Machine-learning estimates, not calculations

Formula; Functional; Remark; W_sep [J m⁻²]
P-421m BaSe3(100) on Fm-3m Li2O(111); ML-predicted r2SCAN+rVV10; -; 0.28
I4/mmm In(001)/C2/m Sc2Si2O7(110); ML-predicted r2SCAN+rVV10; this method failed a lab check: work of separation; 0.37
Fd-3m LaNi2(111) on F-43m GaSb(111)A; ML-predicted r2SCAN+rVV10; this method failed a lab check: work of separation; 2.43
P6_3/mmc Pm(0001)/Pm-3m TbZn(110); ML-predicted r2SCAN+rVV10; -; 2.39
Cu(111) bonded to Ta-terminated TaN(10−12) (tungsten carbide type); ML-predicted r2SCAN+rVV10; this method has passed no lab check, and failed one on pairs that react; 3.73
P2_1/m Ta2Se3(10-1)/Pm-3m MgAu(100); ML-predicted r2SCAN+rVV10; -; 1.22
C2/m TaAs2(20-1)/Fm-3m KBr(100); ML-predicted r2SCAN+rVV10; this method failed a lab check: work of separation; 0.33
I4/mmm In(101)/Fddd BaAu2P4(001); ML-predicted r2SCAN+rVV10; this method failed a lab check: work of separation; 1.16
Pm-3m Ni3Si(110) on P-3m1 CaMg2N2(0001); ML-predicted r2SCAN+rVV10; this method failed a lab check: work of separation; 2.12
I4/mmm Gd2BiO2(103) on Cmcm ZrSi(010); ML-predicted r2SCAN+rVV10; -; 1.4
Pm-3m YAg(111)/Pnma IrSi(011); ML-predicted r2SCAN+rVV10; -; 3.06
Pm-3m LuMg(100)/P4/nmm ZrSiS(001); ML-predicted r2SCAN+rVV10; -; 2.39